Note: every value here is a machine-learned estimate of the named method's result; none was calculated or measured. Some random noise has been added.

Estimated HSE06 hybrid DFT association energy (positive = bound) for neutral pair from neutral constituents for interstitial Co next to interstitial F in bixbyite In2O3 (Ia-3): 3.3 eV.
System: the ZnV complex in germanium (Ge) with one sulfur atom in an interstitial position attached; functional: estimated HSE06 hybrid DFT; incremental binding energy (separate cluster and interstitial minus the combined complex, all neutral): 3.88 eV.
The predicted segregation energy per atom (most stable interface position minus a position inside the semiconductor) for ruthenium at an interstitial site in the interfacial region of HfGe₂/Ge (001) (remark: an idealized interface), using estimated r2SCAN meta-GGA, is about -2.8 eV.
For substitutional phosphorus on the Si site sitting between the VSi₂ film and the Si (110) surface (remark: an idealized interface), we find the estimated r2SCAN meta-GGA interfacial dopant segregation energy to be about -1.0 eV.
Within estimated HSE06 hybrid DFT, the binding energy (positive if they attract) (between neutral defects) for Au on Si's site next to Be on Si's site in zinc-blende SiGe (F-43m, an ordered alloy) comes to 0.8 eV.
The estimated r2SCAN meta-GGA prediction for the interface segregation energy (lowest-energy interface site minus semiconductor bulk site) of nickel at an interstitial site in the interfacial region of a-Al₀.₉Mg₀.₁O₁.₄₅/SiGe (001) (remark: an idealized interface; a learned potential made the glass) is -0.08 eV.
Note that the estimated HSE06 hybrid DFT complex binding energy for neutral pair from neutral constituents (positive if bound) for interstitial C next to interstitial Cr in zinc-blende ZnSe (F-43m) is 4.02 eV.
The estimated r2SCAN meta-GGA number for the segregation energy per dopant atom of the Hf_i defect at the interface between Ni₃B (relaxed from COD 8102955) and SiGe (110) (remark: an idealized interface) is -2.96 eV.
For Ta-ended TaN (0001) (tungsten carbide type) coated with Cu (111), with 13.5 atoms of hydrogen per square nanometre at the boundary (remark: this method has passed no lab check, and failed one on pairs that react), the estimated r²SCAN+rVV10 relaxed work of separation is about 1.8 J/m^2.
